Estimated by a model fitted to DFT

Formula & Functional & Remark & Work of separation W_sep [J m-2] \\
\hline
P2_13 CoSi (100)/Fm-3m VN (100) interface & ML-predicted r2SCAN+rVV10 & - & 1.81 \\
R-3m RbHoO2 (0001)/I-42d AgInSe2 (101) interface & ML-predicted r2SCAN+rVV10 & - & 0.39 \\
Fd-3m NdMg2 (110)/Pca2_1 PtGeSe (100) interface & ML-predicted r2SCAN+rVV10 & this method failed a lab check: work of separation & 2.39 \\
R-3m MgB9N (0001)/Pnma BaBr2 (001) interface & ML-predicted r2SCAN+rVV10 & - & 0.53 \\
P6_3/mmc Zn (0001)/R-3m CuRhO2 (11-20) interface & ML-predicted r2SCAN+rVV10 & this method failed a lab check: work of separation & 2 \\
P6_3/mmc VP (10-10)/Pmc2_1 AlInN2 (010) [wurtzite (10-10)] interface & ML-predicted r2SCAN+rVV10 & this method failed a lab check: work of separation & 1.77 \\
AgMg (110) bonded to Hf-ended HfB2 (0001) (aluminium diboride type) & ML-predicted r2SCAN+rVV10 & this method has passed no lab check, and failed one on pairs that react & 3.01 \\
R32 Ni3Se2 (10-11)/Fm-3m SrF2 (111) interface & ML-predicted r2SCAN+rVV10 & this method failed a lab check: work of separation & 0.34 \\
Immm Ti3B4 (001)/Cmcm BaZnOS (110) interface & ML-predicted r2SCAN+rVV10 & this method failed a lab check: work of separation & 2.83 \\
C2/m CuAl (10-1)/Pnnm FeP2 (010) interface & ML-predicted r2SCAN+rVV10 & this method failed a lab check: work of separation & 2.26 \\
Fddd TiGe2(111) on R32 Ni3Se2(11-20) & ML-predicted r2SCAN+rVV10 & - & 2.71 \\
Fd-3m ZrW2 (100)/P6_3/mmc MnAs (10-10) interface & ML-predicted r2SCAN+rVV10 & - & 3.19 \\
Fm-3m Rb2S (111)/P2_12_12_1 BaSiO3 (001) interface & ML-predicted r2SCAN+rVV10 & - & 0.46 \\
Pm-3m Pd3Sn(110) on Fm-3m CeO2(110) & ML-predicted r2SCAN+rVV10 & this method failed a lab check: work of separation & 1.78 \\
Pm-3m YMg(110) on F-43m CdTe(110) & ML-predicted r2SCAN+rVV10 & this method failed a lab check: work of separation & 1.49 \\
Pnma CaSnO3 (100)/Fd-3m Co3O4 (110) interface & ML-predicted r2SCAN+rVV10 & - & 2.71 \\